{"compound": "Ba₂O₅Zn₂", "space_group": "R3̄, No. 148", "system": "T = 300 K", "method": "ML-r2SCAN", "kL (no isotope scattering) [W/(m K)]": 1.58}